Machine-learning estimates, not calculations

formula  case  method  Fermi-level-dependent binding energy at the conduction band's bottom [eV]
bulk 2H-MoS2  C at a site normally held by S with the N_i defect as its nearest neighbour  estimated HSE06  1.63